Estimates, from a fitted model

Columns: ML-estimated formation enthalpy [eV/atom]; ML-estimated bulk modulus [GPa]; ML-estimated Debye θ [K]
Zr3N (space group P6322): -1.07, 138, 338
SrSn3: -0.49, 40.4, 196
BeAl₂Bi₂F₁₄: -3.11, 31.7, 321
Pt5As2: -0.27, 207, 202
SrRh₂S₄: -1.01, 93, 311
FeTeS₃: -0.28, 39.5, 269
Nd₂Si₂Se₇: -1.33, 44.3, 221
Ni₂Tl₃: 0.07, 76, 180